| Crystal | Space group | Method | εs |
|---|---|---|---|
| La3(SeO3)4F | P4mm | ML-r2SCAN | 10.5 |
| Y3AsO3 | C2/m | ML-r2SCAN | 24.5 |
| TlSCN | Pbcm | ML-r2SCAN | 22.0 |
| Ba2MnO4 | Pnma | ML-r²SCAN+U and HSE06 | 17.5 |